Q: What does ML-r²SCAN give for hexagonal IrLi2Pd2W (P6mm, hexagonal)?
A: The sunlight absorbed by an opaque piece is 39.0 %.